Sc3CuSiSe7 (P63), P_Se defect / an ML model of the study of a defect (r²SCAN, against HSE06's band edges) (remark: further charges may be stable) / defect formation energy at mid-gap under the most favorable growth conditions 1.08 eV